ML estimates for real and hypothetical materials (not calculations):

26.1La2O3-50.7SiO2-16.4Al2O3-6.7Ta2O5 glass (mol%)
functional: ML-r2SCAN+rVV10
remark: a learned potential made the glass
E: 83 GPa

72.7SiO2-13.6Al2O3-13.6MgO glass (mol%)
functional: ML-r2SCAN+rVV10
remark: a learned potential made the glass
E: 81 GPa

amorphous Pt76Zr17Ta7 oxide
functional: ML-r2SCAN+rVV10
remark: a learned potential made the glass
E: 83 GPa

Sb19Ge6Se57Te18 glass
functional: ML-r2SCAN+rVV10
remark: a learned potential made the glass
E: 18 GPa

amorphous Hf92H8 at 2.286 g/cm³
functional: ML-r2SCAN+rVV10
remark: a learned potential made the glass
E: 91 GPa

amorphous Mo57B28Li15 oxide
functional: ML-r2SCAN+rVV10
remark: a learned potential made the glass
E: 42 GPa

76ZnO-24MgO glass (mol%)
functional: ML-r2SCAN+rVV10
remark: a learned potential made the glass
E: 93 GPa

65GeO2-35TeO2 glass (mol%)
functional: ML-r2SCAN+rVV10
remark: a learned potential made the glass
E: 50 GPa

amorphous La85P15 oxide
functional: ML-r2SCAN+rVV10
remark: a learned potential made the glass
E: 74 GPa

Sb23Ge9Ga56Te12 glass
functional: ML-r2SCAN+rVV10
remark: a learned potential made the glass
E: 55 GPa

43.9Bi2O3-43Ta2O5-13.1TiO2 glass (mol%)
functional: ML-r2SCAN+rVV10
remark: a learned potential made the glass
E: 69 GPa

Se15Sb13Te72 glass
functional: ML-r2SCAN+rVV10
remark: a learned potential made the glass
E: 20 GPa

amorphous Hf42Ge42Mg16 oxide
functional: ML-r2SCAN+rVV10
remark: a learned potential made the glass
E: 108 GPa

56HfO2-31GeO2-13SiO2 glass (mol%)
functional: ML-r2SCAN+rVV10
remark: a learned potential made the glass
E: 104 GPa

amorphous Sn44Al27W23Zn6 oxide
functional: ML-r2SCAN+rVV10
remark: a learned potential made the glass
E: 103 GPa

amorphous In90Sn5Si5 oxide
functional: ML-r2SCAN+rVV10
remark: a learned potential made the glass
E: 107 GPa

amorphous Co56P28Y16
functional: ML-DFT-r2SCAN
remark: a learned potential made the glass; the modulus is about 15% above a fully relaxed glass's
E: 137 GPa

Sb49As17Se25S9 glass
functional: ML-r2SCAN+rVV10
remark: a learned potential made the glass
E: 25 GPa

34.2Ga2O3-65.8ZnO glass (mol%)
functional: ML-r2SCAN+rVV10
remark: a learned potential made the glass
E: 98 GPa

46ZrO2-27HfO2-27BaO glass (mol%)
functional: ML-r2SCAN+rVV10
remark: a learned potential made the glass
E: 92 GPa

amorphous Hf55Al35Mg10 oxide
functional: ML-r2SCAN+rVV10
remark: a learned potential made the glass
E: 152 GPa

As39Ge15Se46 glass
functional: ML-r2SCAN+rVV10
remark: a learned potential made the glass
E: 19 GPa

Co38Fe33P24Nb5 glass
functional: ML-DFT-r2SCAN
remark: a learned potential made the glass; the modulus is about 15% above a fully relaxed glass's
E: 163 GPa

Al6Te94 glass
functional: ML-r2SCAN+rVV10
remark: a learned potential made the glass
E: 19 GPa

45GeO2-44ZnO-11WO3 glass (mol%)
functional: ML-r2SCAN+rVV10
remark: a learned potential made the glass
E: 68 GPa

31.5Al2O3-46.2GeO2-22.3P2O5 glass (mol%)
functional: ML-r2SCAN+rVV10
remark: a learned potential made the glass
E: 70 GPa

85SnO2-8MgO-7ZnO glass (mol%)
functional: ML-r2SCAN+rVV10
remark: a learned potential made the glass
E: 128 GPa

amorphous In65W18Zn17 oxide
functional: ML-r2SCAN+rVV10
remark: a learned potential made the glass
E: 92 GPa

amorphous B46Nb36La18 oxide
functional: ML-r2SCAN+rVV10
remark: a learned potential made the glass
E: 62 GPa

73.9SiO2-13.6In2O3-12.5BaO glass (mol%)
functional: ML-r2SCAN+rVV10
remark: a learned potential made the glass
E: 65 GPa

86SiO2-7.5La2O3-6.5ZnO glass (mol%)
functional: ML-r2SCAN+rVV10
remark: a learned potential made the glass
E: 65 GPa

amorphous Fe82Ta11W7
functional: ML-DFT-r2SCAN
remark: a learned potential made the glass; the modulus is about 15% above a fully relaxed glass's
E: 154 GPa